Estimated by a model fitted to DFT

| Compound | Functional | Work of separation [J/m²] |
|---|---|---|
| film of cubic LaNi2(100) on cubic Mo3Ge(100) | estimated r²SCAN+rVV10 | 3.89 |